Learned estimates of DFT results (not calculations).

Within ML-DFT-r2SCAN, Fe₅₇La₁₂B₃₁ glass (at.%) (remark: a learned potential made the glass; the modulus is about 15% above a fully relaxed glass's) is found to have a Young's modulus of 120 GPa. monazite-type yttrium phosphate was studied in ML-DFT-r2SCAN, where its hole mass equals 4 m_e. Co(SO₄)₂ (space group C2/m) was studied in ML-r2SCAN+U+rVV10 and PBEsol+U, where its electronic permittivity equals 5.6. Within ML-r2SCAN+rVV10, 1L-MoTe₂ in contact with Sc (0001) is found to have a unrelaxed work of separation of 1.6 J/m². bcc Nb (100)/perovskite YCrO₃ (001) was studied in ML-r2SCAN+rVV10 with HSE06 band edges (remark: this method failed a lab check), where its electron barrier equals 1.7 eV. Within ML-r2SCAN+U, Ni₂Y₂Ge₂O₉ (space group P3̄c1) is found to have a bulk modulus of 180 GPa. Within ML-DFT-HSE06, MgPdSn₄ (space group I4/mcm) is found to have an estimated band gap of 0.0 eV. Within ML-r2SCAN, quasi-harmonic to first order, Ba₂LaOsO₆ (space group Fm3̄m) is found to have a mean linear thermal expansion at 300 K by r2SCAN of 6 10⁻⁶/K. Within ML-r2SCAN with HSE06's shift, amorphous (B₂O₃)₀.₄₅₁(Ta₂O₅)₀.₁₈₉(ZrO₂)₀.₃₆₁ (remark: a learned potential made the glass; this method failed a lab check) is found to have an estimated Tauc gap of 5.2 eV. sodium tetraborate (space group I4₁cd) (temperature: 300) was studied in ML-DFT-r2SCAN, where its mean lattice thermal conductivity with one isotope of each element at 300 K by the Boltzmann equation in r2SCAN equals 1.9 W/(m K). Ga4SnAs2Te (space group I-42m) was studied in ML-DFT-r2SCAN, where its electronic permittivity by r2SCAN equals 14. Ta₄Mn₃NbAlZn₃ (space group P4/mmm) was studied in ML-DFT-r2SCAN, where its shear modulus equals 76 GPa.